- ScNi₂Zn₃ (No. 191): ML-r²SCAN bulk modulus K 129 GPa
- Ca₂In₄RhSb₃ (No. 115): ML-r²SCAN bulk modulus K 51 GPa
- La₂AgGa₇ (No. 99): ML-r²SCAN bulk modulus K 76 GPa
- HfSiC₄S₅O₅ (No. 2): ML-r²SCAN bulk modulus K 10 GPa
- ScMn₁₁B (No. 1): ML-r²SCAN bulk modulus K 71 GPa
- Y₆Zr₃NbGe₆ (No. 149): ML-r²SCAN bulk modulus K 90 GPa
- C₁₄H₁₀N₄O₆S (No. 2): ML-r²SCAN bulk modulus K 13 GPa
- CsCr₅Se₈ (No. 12): ML-r²SCAN bulk modulus K 51 GPa